Estimates, from a fitted model

Columns: ML-estimated volume per atom [Å³]; ML-estimated enthalpy of formation [eV/atom]
ThSi20Ti2: 16.93 -0.20
Rb2U3CaO11: 16.15 -3.15
Rb3UO2F5: 19.23 -3.20
ScU3Bi5: 28.0 -0.54
ThUS3: 22.7 -2.08
Na2UO6Se: 14.85 -2.27
Y2Th3O9: 14.42 -4.13
Np2Mn: 18.50 -0.08